ML estimates for real and hypothetical materials (not simulated directly):

With ML-r²SCAN, we obtain for La5InSi5 in P-6m2 a lowest plasmon of 13.2 eV. With ML-r2SCAN shifted to the HSE06 gap, we obtain for La14MoO24 in I4/m an estimated onset above band gap of 0.117 eV. Calculations on RaV(PO4)2 in C2/m with ML-r2SCAN+U yield a largest spin moment within a sphere of 0.77 μB. Calculations on Co5WRu2 in I4/mmm with ML-r²SCAN yield a cohesive energy with spin-orbit coupling of 5.21 eV/atom.